{"formula": "amorphous Ge13Te74S13", "xc": "ML-r2SCAN+D3", "remark": "a learned potential made the glass", "predicted band gap excluding tail states [eV]": 1.01}
{"formula": "Al0.54La0.34Ta0.12O1.62 glass", "xc": "ML-DFT-r2SCAN", "remark": "a learned potential made the glass", "predicted E_gap (incl. tail states) [eV]": 4.17}
{"formula": "Si0.76Mg0.24O1.76 glass", "xc": "ML-DFT-r2SCAN", "remark": "a learned potential made the glass", "predicted E_gap (incl. tail states) [eV]": 4.47}
{"formula": "Mg0.58Si0.42O1.42 glass", "xc": "ML-DFT-HSE06", "remark": "a learned potential made the glass", "predicted E_gap (incl. tail states) [eV]": 5.28}
{"formula": "SiTiLaAlOxNy glass (Si:Ti:La:Al = 56:29:8:7, O:N = 69:31)", "xc": "ML-DFT-r2SCAN", "remark": "a learned potential made the glass", "predicted E_gap (incl. tail states) [eV]": 2.11}
{"formula": "Ga0.22Si0.21Sb0.13Se0.44 glass", "xc": "ML-r2SCAN+D3", "remark": "a learned potential made the glass", "predicted band gap excluding tail states [eV]": 1.61}
{"formula": "Si0.12As0.08Sb0.26Se0.54 glass", "xc": "ML-r2SCAN+D3", "remark": "a learned potential made the glass", "predicted band gap excluding tail states [eV]": 1.66}
{"formula": "As0.12Sb0.22Se0.66 glass", "xc": "ML-r2SCAN+D3", "remark": "a learned potential made the glass", "predicted band gap excluding tail states [eV]": 1.27}
{"formula": "Pb0.15Ga0.05S0.8 glass", "xc": "ML-DFT-HSE06", "remark": "a learned potential made the glass", "predicted band gap excluding tail states [eV]": 1.95}
{"formula": "SiSrOxNy glass (Si:Sr = 97:3, O:N = 84:16)", "xc": "ML-DFT-r2SCAN", "remark": "a learned potential made the glass", "predicted E_gap (incl. tail states) [eV]": 3.86}
{"formula": "Si0.72Y0.28O1.86 glass", "xc": "ML-DFT-HSE06", "remark": "a learned potential made the glass", "predicted E_gap (incl. tail states) [eV]": 5.86}
{"formula": "Mg0.73Si0.19Al0.08O1.23 glass", "xc": "ML-DFT-r2SCAN", "remark": "a learned potential made the glass", "predicted E_gap (incl. tail states) [eV]": 3.78}
{"formula": "Ge0.06Si0.1Te0.1Se0.74 glass", "xc": "ML-r2SCAN+D3", "remark": "a learned potential made the glass", "predicted band gap excluding tail states [eV]": 1.61}
{"formula": "Ge0.06Sb0.15Te0.25Se0.54 glass", "xc": "ML-DFT-HSE06", "remark": "a learned potential made the glass", "predicted band gap excluding tail states [eV]": 1.53}
{"formula": "Ga0.42Si0.09Sb0.3Te0.19 glass", "xc": "ML-r2SCAN+D3", "remark": "a learned potential made the glass", "predicted band gap excluding tail states [eV]": 1.26}
{"formula": "Ga0.07As0.21Se0.72 glass", "xc": "ML-DFT-HSE06", "remark": "a learned potential made the glass", "predicted band gap excluding tail states [eV]": 2.03}
{"formula": "Ga0.05Ge0.18S0.77 glass", "xc": "ML-r2SCAN+D3", "remark": "a learned potential made the glass", "predicted band gap excluding tail states [eV]": 2.20}
{"formula": "Ga0.19Si0.09As0.16Te0.28S0.28 glass", "xc": "ML-r2SCAN+D3", "remark": "a learned potential made the glass", "predicted band gap excluding tail states [eV]": 1.45}
{"formula": "SiTaOxNy glass (Si:Ta = 62:38, O:N = 95:5)", "xc": "ML-DFT-HSE06", "remark": "a learned potential made the glass", "predicted E_gap (incl. tail states) [eV]": 4.38}
{"formula": "MgSiLaOxNy glass (Mg:Si:La = 44:33:23, O:N = 74:26)", "xc": "ML-DFT-r2SCAN", "remark": "a learned potential made the glass", "predicted E_gap (incl. tail states) [eV]": 3.00}
{"formula": "amorphous Si65Y22Ti13 oxide", "xc": "ML-DFT-HSE06", "remark": "a learned potential made the glass", "predicted E_gap (incl. tail states) [eV]": 4.76}
{"formula": "Sn0.13Sb0.25Se0.32S0.3 glass", "xc": "ML-DFT-HSE06", "remark": "a learned potential made the glass", "predicted band gap excluding tail states [eV]": 1.81}
{"formula": "Si0.36Al0.35Y0.29O1.68 glass", "xc": "ML-DFT-r2SCAN", "remark": "a learned potential made the glass", "predicted E_gap (incl. tail states) [eV]": 4.55}
{"formula": "Ge0.15Te0.29Se0.19S0.37 glass", "xc": "ML-r2SCAN+D3", "remark": "a learned potential made the glass", "predicted band gap excluding tail states [eV]": 1.45}